Estimates for ideal, clean interfaces

[ML-r2SCAN+rVV10] Pm-3m RuAl(100) on Ibam SiS2(110) (remark: this method failed a lab check: work of separation): work of separation = 2.85 J/m²
[ML-r2SCAN+rVV10] film of MgB4(100) (Pnma) on Ba2Bi2O5(10-1) (P21/c): work of separation = 1.08 J/m²